# ML estimates for possibly hypothetical materials

| Crystal | Symmetry | Theory | Result |
|---|---|---|---|
| Ti6Cr8W4C3N3 | C2/c | ML-DFT-r2SCAN | ω$_p$ 1.89 eV |
| Sc7Co12Ni5 | P-43m | ML-DFT-r2SCAN | E$_f$ -0.25 eV per atom |